According to ML-r2SCAN, Sc11Al3Ga15AgRu4 (space group P1) has a T_lum (film thickness 10 nm) of 20.8 %.

According to ML-r2SCAN, ordered Hf₀.₈Ti₀.₂Rh (space group P4/mmm, tetragonal) has a T_lum (film thickness 10 nm) of 43.2 %.

At the ML-r2SCAN level, Ba1 Co4 La1 (space group F4̄3m, cubic) shows a T_lum (film thickness 10 nm) of 20.7 %.

At the ML-r2SCAN+rVV10 level, Ge2 S3 Te1 Y6 (space group C2/m, monoclinic) shows a T_lum (film thickness 10 nm) of 46.4 %.

According to ML-r2SCAN, Ca2 Pd1 V2 (space group C2/m, monoclinic) has a T_lum (film thickness 10 nm) of 29.4 %.

At the ML-r2SCAN+rVV10 level, Sr2LiO (space group P21/m) shows a T_lum (film thickness 10 nm) of 77.4 %.

At the ML-r2SCAN level, Ga1 In1 N2 Zr4 (space group P6̄m2, hexagonal) shows a T_lum (film thickness 10 nm) of 21.4 %.

According to ML-r2SCAN, Bi1 Nb1 Zn1 (space group Cmcm, orthorhombic) has a T_lum (film thickness 10 nm) of 21.5 %.

At the ML-r2SCAN level, Pt2 Sn2 Sr3 (space group Immm, orthorhombic) shows a T_lum (film thickness 10 nm) of 38.7 %.

According to ML-r2SCAN, Mg1 Nb1 Ti1 (space group C2/m, monoclinic) has a T_lum (film thickness 10 nm) of 19.6 %.

According to ML-r2SCAN, Zr2CuBe16 (space group R3m) has a T_lum (film thickness 10 nm) of 25.3 %.

According to ML-r2SCAN, La2MnSi (space group Amm2) has a T_lum (film thickness 10 nm) of 24.8 %.

According to ML-r2SCAN, Ca4 La1 Pd5 (space group P4/mmm, tetragonal) has a T_lum (film thickness 10 nm) of 42.6 %.

At the ML-r2SCAN level, Ta3Ni2H3Ir9Pd2 (space group Pnnm) shows a T_lum (film thickness 10 nm) of 15.0 %.

At the ML-r2SCAN level, Ag6 Al2 Y1 (space group P4/mmm, tetragonal) shows a T_lum (film thickness 10 nm) of 40.0 %.

At the ML-r2SCAN level, Al1 Ba1 Sn2 (space group Cmcm, orthorhombic) shows a T_lum (film thickness 10 nm) of 21.5 %.